Surrogate-model predictions

surrogate r²SCAN+rVV10 run on titanium(10-10)/Ba2Bi2O5(100) interface (remark: this method failed a lab check: work of separation) finished: work of separation = 3.48 J/m²
surrogate r²SCAN+rVV10 run on YAg(110)/divanadium carbide (010) interface finished: work of separation = 3.36 J/m²